Predictions of a model fitted to DFT (not calculations):

Compound & Space group & Theory & Average phonon frequency ⟨ω⟩ [1/cm] \\
\hline
Ca2Ti4O9F2 & C2/m & ML-r2SCAN & 361 \\
monoclinic WSc2Sr3O9 & Pc & ML-r2SCAN & 319 \\
cubic H3OSbF6 & I213 & ML-r²SCAN+rVV10 & 685 \\
monoclinic ZrLiRbSeS2 & P21/m & ML-r2SCAN & 188 \\
triclinic SnSc2TmGe2Te3 & P1 & ML-r²SCAN+rVV10 & 132 \\
BaMgZnS3 & Cmcm & ML-r2SCAN & 183 \\
orthorhombic Ga2Ca3As4 & Pnnm & ML-r²SCAN+rVV10 & 160 \\
cubic Ca2Pt & Fm-3m & ML-r2SCAN & 127 \\
tetragonal Mn2O5P & I41/amd & ML-r²SCAN+U & 430 \\
tetragonal Sn2CaP2 & P42mc & ML-r²SCAN+rVV10 & 172 \\
monoclinic Li5Si2IO9 & C2/c & ML-r2SCAN & 446 \\
tetragonal Mn2Cs3Cl7 & I4/mmm & ML-r²SCAN+U+rVV10 & 123 \\
La2Sn2O7 & Fd-3m & ML-r2SCAN & 326 \\
K2AlHF4 & P4/mmm & ML-r2SCAN & 358 \\
tetragonal VTl3O5 & P4/nmm & ML-r²SCAN+U & 279 \\
Tl2HfO3 & C2/c & ML-r2SCAN & 239 \\
triclinic MoTeO6 & P-1 & ML-r2SCAN & 409 \\
IrAsS4 & C2/m & ML-r²SCAN+rVV10 & 251 \\
Na3CuMo2O8 & C2/m & ML-r2SCAN & 327 \\
tetragonal Zr6Ge2TeO18 & P-4 & ML-r2SCAN & 375 \\
rhombohedral AlSiTe & R-3m & ML-r²SCAN+rVV10 & 233 \\
tetragonal Mn2Rb3Cl7 & I4/mmm & ML-r²SCAN+U+rVV10 & 125 \\
orthorhombic SnZnCaN2 & Pnma & ML-r2SCAN & 276 \\
Gd3BeAlB10O22 & Cmc21 & ML-r2SCAN & 619 \\